Rough figures, taken from calculations and perturbed at random

According to approximate HSE06, N on O's site next to W on Hf's site in HfZrO4 in Pc (an ordered alloy) (remark: some electrons of N_O–W_Hf(-4) may be the host's own; a level of N_O–W_Hf may be missing) has an E(-3/-4) - E$_{VBM}$ of 5.5 eV.

According to approximate HSE06, Pd on Si's site next to interstitial H in diamond cubic Si in Fd-3m has an E(+1/0) - E$_{VBM}$ of 0.92 eV.

According to approximate r2SCAN, Ru hopping between interstitial positions in cubic SiC in F$\bar{4}$3m (3C, 2+ charge state) has a 3D migration barrier of 3.28 eV.

According to approximate HSE06, the Ga–Hf complex ($\mathrm{Ga_{Zn}}$–$\mathrm{Hf_{In}}$) in monoclinic InGaZnO$_4$ in P2/m (ordered alloy) has an association energy (positive means attraction) for Fermi energy at the conduction band edge of -0.33 eV.

According to approximate HSE06, the C–C complex ($\mathrm{C_{N}}$–$\mathrm{C_{N}}$) in 2H-AlN has an E(+2/0) - E$_{VBM}$ of 1.63 eV.

According to approximate HSE06, the La–N complex ($\mathrm{La_{Zr}}$–$\mathrm{N_{O}}$) in m-ZrO$_2$ (remark: the host may rearrange around La_Zr–N_O(+5); La_Zr–N_O(+5) may not be converged; the host may rearrange around La_Zr–N_O(+4)) has an E(+5/+4) - E$_{VBM}$ of 0.55 eV.

According to approximate HSE06, the F–vacancy complex ($\mathrm{F_{S}}$–$\mathrm{V_{Mo}}$) in 2H-MoS$_2$ in P6$_3$/mmc has an association energy (positive means attraction) for ($\mathrm{F_{S}}$–$\mathrm{V_{Mo}}$)$^{0}$ formed from $\mathrm{F_{S}}^{+1}$ + $\mathrm{V_{Mo}}^{-1}$ of 2.24 eV.

According to approximate HSE06, F hopping between interstitial positions in cubic ZnTe in F$\bar{4}$3m (zinc-blende, 1- charge state) has a 3D migration barrier of 1.01 eV.

According to approximate HSE06, the Mo–vacancy complex ($\mathrm{Mo_{In}}$–$\mathrm{V_{In}}$) in c-In$_2$O$_3$ (remark: the host may rearrange around Mo_In–v_In(+3)) has an E$_{CBM}$ - E(+3/0) of 1.57 eV.

According to approximate HSE06, B on Si's site next to Y on Hf's site in HfSiO4 in I41/amd has an E$_{CBM}$ - E(0/-1) of 5.28 eV.

At the approximate HSE06 level, the Ba–In complex ($\mathrm{Ba_{Hf}}$–$\mathrm{In_{Hf}}$) in monoclinic HfO$_2$ in P2$_1$/c (remark: the host may rearrange around Ba_Hf–In_Hf(0); the host may rearrange around Ba_Hf(+1); a lower state of Ba_Hf(+1) may be missing) shows an association energy (positive means attraction) for ($\mathrm{Ba_{Hf}}$–$\mathrm{In_{Hf}}$)$^{0}$ formed from $\mathrm{Ba_{Hf}}^{+1}$ + $\mathrm{In_{Hf}}^{-1}$ of 0.9 eV.

At the approximate r2SCAN level, Cu migration by the interstitial mechanism in BN in P63/mmc (hexagonal, charge 0, unpaired electrons: 1) shows an E$_m$ in the (0 0 1) plane of 0.2 eV.